ML estimates for known or invented materials.

According to ML-r²SCAN+U+rVV10, the Cr2XeF10 (001) surface in #2 (from the bulk band edges) has a valence band maximum below the vacuum level of 8.28 eV.